According to ML-HSE06, the (201) surface of CaGe(BO3)2 (space group C2/c) (from the bulk band edges) has an electron affinity of 2.31 eV. According to ML-r2SCAN+U, Rb$_{14}$Mn$_{7}$FeGe$_{7}$F$_{47}$ (space group R$\bar{3}$) has a hole mass (in the ab plane) of 26.0 m_e.